Estimates from a network trained on simulations for real and hypothetical materials (not simulated directly).

Gd4C2Br3 (space group Pnma), (102) surface; ML-r2SCAN+rVV10; work function 3.09 eV
amorphous SnSe3; ML-r2SCAN+rVV10 (remark: a learned potential made the glass); formation energy -0.18 eV/atom
Ag2CdS4Ti (space group I-4); ML-DFT (r2SCAN); energy of formation -0.76 eV/atom
Ba3CaO5Sr(001) (space group P4); ML-DFT (r2SCAN); ionization energy 3.12 eV
Cs2HIS (space group P21/m); ML-r2SCAN+rVV10; mean electron mass 0.43 m_e
InPb2Sb2 (space group P4/mbm); ML-DFT (r2SCAN); predicted band gap 0.00 eV
As2O8SnSr(10-1) (space group C2/m); ML-r2SCAN+rVV10; ionization energy 7.76 eV
amorphous SiYTaTiON (27.6 at.% Si, 6 at.% Y, 2.3 at.% Ta, 1.9 at.% Ti, 39.2 at.% O and 23 at.% N); ML-DFT (r2SCAN) (remark: a learned potential made the glass); formation energy -2.30 eV/atom